We used a machine-learned model to estimate what the named method would give for every value below; these are not calculations or measurements. Some random noise has been added.

The ML-estimated r2SCAN prediction for the work of separation (relaxed, with the impurity staying on whichever surface gives the lower energy) of Li(110) on Si3N4(0001) (α-silicon nitride structure) with H at 1/3 monolayer coverage where the two meet (remark: not checked against measurements) is about 1.7 J/m².
For Ir(001) on IrO2(101) (rutile structure) with 3.4 atoms/nm² of B trapped beneath the film (remark: this method has passed no lab check, and failed one on pairs that react), the ML-estimated r2SCAN+rVV10 work of adhesion (energy per area to part the interface into relaxed surfaces, leaving the impurity where the energy is lower) is 2.60 J/m².
Checked the ML-estimated HSE06 binding energy for the Cd-on-Zn substitution and the Al_i defect on neighbouring sites in zinc-blende ZnSe (remark: all defects neutral) and got 0.9 eV.
Result for substitutional Sb placed at the CaGe-on-Ge(110) interface (remark: an idealized interface), ML-estimated r2SCAN level, interface segregation energy: -1.1 eV.
System: a single Co atom replacing Be paired with a vacant O site at nearest-neighbour distance in wurtzite BeO; functional: ML-estimated HSE06; pair binding energy (energy of the isolated neutral defects minus that of the neutral pair): 1.7 eV.
Result for one Ru atom in place of a host Ga atom and Cu on the Ga sublattice on neighbouring sites in zinc-blende GaAs, ML-estimated HSE06 level, neutral complex binding energy: about 0.17 eV.
The ML-estimated r2SCAN value of the film-substrate work of separation (including relaxation, with the impurity remaining on the surface where it is more stable) for a layer of Nb(110) on a substrate of rock salt-type TiN(001) with 2.2 atoms/nm² of Ti sandwiched between them (remark: not checked against measurements) is about 2.1 J/m².
ML-estimated HSE06 defect-pair binding energy for silicon containing one Ru atom in place of a host Si atom and a single Mo interstitial as nearest neighbours (remark: all defects neutral): 1.3 eV.
Going by ML-estimated r2SCAN, the solute segregation energy (energy with the dopant at its preferred interface site less that with it in the semiconductor) for an extra O atom between lattice sites at the interface between PdGe and Si(111) (remark: an idealized interface) should be -0.1 eV.
The pair binding strength (energy by which the neutral pair lies below its separate neutral constituents) obtained with ML-estimated HSE06 for the nearest-neighbour pair of Ti occupying one Cd site and Cr on the Cd sublattice in zinc-blende CdTe is 0.2 eV.
With the ML-estimated HSE06 functional, the pairwise binding energy for the first-neighbour pair formed by an extra Nb atom between lattice sites and the Zr interstitial in germanium (remark: all defects neutral) works out to about 1.49 eV.
